Machine-learning estimates, not calculations

[surrogate r2SCAN meta-GGA] polar orthorhombic HfO2, vacancy-assisted diffusion of substitutional Te on O sites, q = 0: migration barrier = 3.24 eV
[ML-estimated HSE06 hybrid DFT] α-quartz SiO2 in P3221, As on Si's site next to interstitial vanadium (V, which isn't a vacancy) (remark: shallow levels aren't counted): acceptor ionization energy (−1/0) = 6.68 eV
[ML-HSE06 hybrid DFT] 4H-SiC, (Ag_C–Cl_i) defect complex (remark: shallow levels aren't counted): ε(0/+1) − Ev = 1 eV
[surrogate HSE06 hybrid DFT] alpha-Al2O3 in R-3c, (Va_Al–Cu_i) defect complex (remark: shallow levels aren't counted): ε(+1/+2) − Ev = 0.66 eV
[ML-predicted HSE06 hybrid DFT] diamond cubic Si in Fd-3m, Ag on Si's site next to interstitial Si: association energy (positive = bound) for Ag_Si× + Si_i• ⇌ (Ag_Si–Si_i)• = 3.14 eV
[ML-estimated HSE06 hybrid DFT] monoclinic ZrO2 in P21/c, (Li_Zr–Li_Zr) defect complex: association energy (positive = bound) for Fermi level at the host's own trapped hole's level = 0.19 eV